Surrogate-model predictions

polar orthorhombic HfO2, vacancy-mediated Be_Hf (V_Hf partner), q = -6 by ML-estimated r2SCAN => migration barrier 1.82 eV
wurtzite ZnO, Mo on Zn's site next to Na on Zn's site by ML-predicted HSE06 => pair binding energy (Mo_Zn(+3) + Na_Zn(-1) → Mo_Zn–Na_Zn(+2)) 1.38 eV
diamond (C), substitutional vanadium complexed with substitutional oxygen by ML-predicted HSE06 => binding energy (positive if they attract) (Fermi level at mid-gap) 4.06 eV
corundum (Al2O3), interstitial C next to interstitial Cl by ML-HSE06 => complex binding energy with E_F at mid-gap 1.73 eV